Estimates, from a fitted model

Columns: ML-estimated E_g [eV]; ML-estimated atomic volume [Å³]
Zn4Sb2Te2Se5 = 1.26 26.9
BaZr0.95Fe0.05O3 = 3.43 14.55
RbB3P2O10 = 7.78 12.25
BaMnPd0.48F5.52 = 2.78 14.60
Cu0.6In1.8Se2.4 = 1.04 26.7
Ti1.1Zn0.9N2 = 2.42 11.50
Pb5S2Cl6 = 2.86 26.9
WSe1.94S0.06 = 1.61 20.2